Properties predicted by machine learning (not first-principles results):

| Formula | Space group | Method | Bulk modulus [GPa] |
|---|---|---|---|
| Sn5Mn4As6Te | F-43m | ML-r2SCAN+rVV10 | 51.4 |